# ML estimates for possibly hypothetical materials (not simulated directly)

With ML-HSE06, we obtain for SrHg(CO3)2 [R-3] an estimated band gap of 3.72 eV.
Calculations on Li2PoSe3 [C2/m] with ML-r²SCAN+rVV10 yield a formation enthalpy of -0.80 eV per atom.
Calculations on the junction between Ba₀.₅Sr₀.₅Sn₀.₅Ti₀.₅O₃ and YAlₓSc₁₋ₓO₃ (x = 0.5) on a (001) KNbO₃ substrate with an ML model of a dielectric-dependent hybrid with spin–orbit coupling (remark: this method failed a lab check) yield a conduction band lineup (YAl₀.₅Sc₀.₅O₃ measured from Ba₀.₅Sr₀.₅Sn₀.₅Ti₀.₅O₃) of 1.67 eV.
Calculations on the orthorhombic Al₄Li₄Pm₃ (100) surface [Immm, #71] with an ML model of the study of adsorption in HSE06 (starting from r²SCAN's structures) yield an energy of hydrogen adsorption with the Heyd–Scuseria–Ernzerhof (HSE06) functional of -0.94 eV.
With ML-r²SCAN+rVV10 with HSE06 band edges, we obtain for As vacancy in MgHg3As16 [P-1] (in the growth that favours it most) (remark: further charges may be stable) a formation energy (EF = Eg/2) of 1.17 eV.
With ML-r2SCAN, we obtain for the (210) surface of K2RuO4 [Pnma] (from the bulk band edges) an IP of 4.87 eV.
Calculations on Ca(001) on Al2O3(01−12) (corundum structure) with ML-r²SCAN+rVV10 with HSE06 band edges yield an n-type barrier height of 2.82 eV.
Calculations on Cu diffusion via vacancies in trigonal CuO₂Ra₂Se₂Zn [P3m1, #156] (path: the easiest) with ML-r²SCAN on a learned potential's paths yield an E_mig of 0.94 eV.
Calculations on SiMgBON glass (25.9 at.% Si, 8.2 at.% Mg, 5.1 at.% B, 46.8 at.% O and 14 at.% N) with ML-r²SCAN+rVV10 (remark: a learned potential made the glass) yield a density ρ of 2.55 g/cm3.
With ML-r2SCAN, we obtain for a neutral Sc vacancy defect (v_Sc) in tetragonal ordered ScZn₀.₂₅Cd₀.₇₅ [P4/mmm, #123] (Sc-rich chemical potentials) a defect formation enthalpy ΔHf of 1.81 eV.
With ML-r2SCAN, we obtain for monoclinic Ca₃Ga₃Ru [C2/m, #12] a Drude plasma energy ħΩ_p of 2.66 eV.
With ML-r²SCAN+rVV10, we obtain for C5H12CuCl2O4 [P-1] an electron effective mass m* of 27.0 mₑ.